Surrogate-model predictions

estimated HSE06 predicts that a single P atom replacing Ga adjacent to an extra H atom between lattice sites in wurtzite GaN has a pair binding energy for a Fermi level at mid-gap of -0.6 eV.
ML-HSE06 predicts that an extra, interstitial cobalt atom beside a beryllium atom at an interstitial site in m-HfO2 has an equilibrium binding energy at the host's own trapped hole's level of -1.04 eV.
ML-predicted HSE06 gives a vacancy of Al next to interstitial N in wurtzite AlN in P63mc a binding energy (positive if they attract) (v_Al(0) + N_i(+1) → v_Al–N_i(+1)) of 3.82 eV.
ML-HSE06 gives interstitial sodium beside zinc at a germanium site in germanium a binding energy (positive if they attract) (between neutral defects) of 1.46 eV.
ML-predicted HSE06 gives a complex of Li replacing an Y atom and a Cu atom at an interstitial site in bixbyite Y2O3 a binding energy with the Fermi level at mid-gap of 1.59 eV.
ML-predicted HSE06 gives a vacant Si site next to Cd substituting for Si in diamond cubic Si a complex binding energy, Cd_Si(-1) + v_Si(0) → Cd_Si–v_Si(-1) of 2.63 eV.
ML-estimated HSE06 predicts that Ca on Hf's site next to Zn on Zr's site in HfZrO4 in Pc (an ordered alloy) has a reaction energy gain for Ca_Hf(-2) + Zn_Zr(0) → Ca_Hf–Zn_Zr(-2) of 0.87 eV.
surrogate HSE06 gives a C vacancy next to a Ni_i interstitial in diamond a charge-conserving binding energy for v_C(-1) + Ni_i(0) → v_C–Ni_i(-1) of 6.17 eV.
estimated HSE06 predicts that Al on Sn's site next to Si on Sn's site in α-SnO in P4/nmm has a binding energy (positive if they attract) (Fermi level at the valence band's top) of 0.15 eV.
ML-estimated HSE06 gives Hf on Mg's site next to Zr on Mg's site in rock-salt MgO a binding energy in the neutral charge state of 0.82 eV.
surrogate HSE06 predicts that substitutional Ta on the Ga sublattice beside a Sn_Ga substitution in InGaZnO4 in P2/m (an ordered alloy) has a binding energy (attraction positive) for Sn_Ga(+1) + Ta_Ga(+2) + 2 e⁻ → Sn_Ga–Ta_Ga(+1) of -0.5 eV.
surrogate HSE06 gives F on O's site next to O on In's site in bixbyite In2O3 an energy gain upon F_O(+1) + O_In(+1) → F_O–O_In(+2) of 0.57 eV.
surrogate HSE06 predicts that the 1NN complex of B substituting for N with Zr substituting for B in h-BN has a complex binding energy, B_N(-1) + Zr_B(+1) → B_N–Zr_B(0) of 2.19 eV.
ML-predicted HSE06 gives the Y_Al-Na_i pair in alpha-Al2O3 an energy gain upon Y_Al(0) + Na_i(+1) → Y_Al–Na_i(+1) of 0.14 eV.
ML-predicted HSE06 predicts that Be at a Mo site paired with a Ni interstitial in bulk 2H-MoS2 has an energy lowering upon pairing, Be_Mo(-2) + Ni_i(+1) → Be_Mo–Ni_i(-1) of 1.56 eV.
ML-HSE06 predicts that a fluorine atom occupying an oxygen site paired with a Hf_Ti substitution in anatase (TiO2) has an association energy for F_O(+1) + Hf_Ti(0) → F_O–Hf_Ti(+1) of -0.1 eV.
surrogate HSE06 gives substitutional Cd on the Si site with the Ge vacancy as its nearest neighbour in zinc-blende SiGe in F-43m (an ordered alloy) a complex binding energy, Cd_Si(-1) + v_Ge(0) → Cd_Si–v_Ge(-1) of 1.91 eV.
ML-estimated HSE06 gives Br on O's site next to interstitial Si in alpha-quartz SiO2 in P3221 a complex binding energy for total charge +1 of 2.06 eV.
estimated HSE06 predicts that Ta on Hf's site next to Y on Si's site in hafnon, HfSiO4 has a binding energy for all-neutral constituents of 4.53 eV.
estimated HSE06 gives a nearest-neighbor pair of a Cl atom at an interstitial site and F replacing an O atom in β-Ga2O3 a binding energy for F_O(+1) + Cl_i(+1) → F_O–Cl_i(+2) of -0.19 eV.
ML-estimated HSE06 predicts that a Ni_i interstitial beside In at a Ga site in zinc-blende GaP has a binding energy of the neutral pair of 0.1 eV.
ML-HSE06 predicts that Ga on Si's site next to Sn on Si's site in β-Si3N4 in P63/m has a charge-neutral pair binding energy of 0.01 eV.
ML-estimated HSE06 gives a complex of substitutional Al on the Si sublattice and interstitial N in 4H-SiC a neutral binding energy of 1.83 eV.
surrogate HSE06 gives Ta at a site normally held by Sn paired with the C interstitial at nearest-neighbour distance in rutile SnO2 a binding energy (positive if they attract) (between neutral defects) of 0.54 eV.